Estimates, from a fitted model

# ML-estimated thermal conductivity [W/(m K)]; ML-estimated melting point [K]; ML-estimated volume per atom [Å³]
Ge$_{2}$Nd$_{2}$Se$_{7}$ 0.84 1216 26
MnVF7 1.65 624 13.6
BiFPbS$_{3}$Zn 0.72 1043 22
Fe$_{2}$O$_{7}$Si$_{2}$ 7.5 1544 11.0
AsS$_{2}$Se$_{3}$Tl$_{7}$ 0.333 687 28
CaSc2Se4 2.17 1705 24
HfTeAs 2.30 1745 22
Cu$_{1.6}$Ag$_{0.001}$I$_{0.399}$ 25.6 1090 17.4